Surrogate-model predictions

La (0001) (P6_3/mmc) grown on ZnS (10-10) (P6_3mc)
functional: estimated r2SCAN+rVV10
remark: this method failed a lab check: work of separation
work of separation: 1.89 J/m²

ScN (100) (Fm-3m) grown on InSb (100) (F-43m)
functional: estimated r2SCAN+rVV10
work of separation: 0.79 J/m²

NbGe2 (10-10) (P6_222) grown on Mo3Si (100) (Pm-3n)
functional: estimated r2SCAN+rVV10
work of separation: 4.27 J/m²

Mg2V2O7 (001) (P-1) grown on BaO2H2 (001) (P2_1/c)
functional: estimated r2SCAN+rVV10
work of separation: 1.22 J/m²

CoPt (101) (P4/mmm) grown on Fe3Al2Si4 (001) (Cmcm)
functional: estimated r2SCAN+rVV10
work of separation: 3.98 J/m²

Ca3GeO (121) (Imma) grown on Ca3SiO (100) (Pnma)
functional: estimated r2SCAN+rVV10
work of separation: 2.05 J/m²

YbSi2 (11-21) (P6/mmm) grown on Pd2Si (11-21) (P-62m)
functional: estimated r2SCAN+rVV10
work of separation: 2.29 J/m²

MgAg (100) (Pm-3m) grown on TaSe3 (001) (P2_1/m)
functional: estimated r2SCAN+rVV10
work of separation: 1.45 J/m²

NaBr (110) (Fm-3m) grown on SrS (100) (Fm-3m)
functional: estimated r2SCAN+rVV10
work of separation: 0.4 J/m²

CaTi2O4 (001) (Cmcm) grown on Ta3B2 (110) (P4/mbm)
functional: estimated r2SCAN+rVV10
work of separation: 2.61 J/m²

Pm-3m NbIr3(110) on Pnma YScO3(110)
functional: estimated r2SCAN+rVV10
remark: this method failed a lab check: work of separation
work of separation: 1.92 J/m²

Tl (10-10) (P6_3/mmc) grown on NbIr3 (110) (Pm-3m)
functional: estimated r2SCAN+rVV10
work of separation: 2.75 J/m²